{"compound": "Ca2MgUO6", "space_group": "P-1, #2", "system": "(1 0 -1) surface", "method": "ML-r2SCAN", "ionization potential [eV]": 5.45}
{"compound": "BaAg2MgF6", "space_group": "Cmmm", "system": "(100) surface", "method": "ML-r2SCAN", "ionization potential [eV]": 5.69}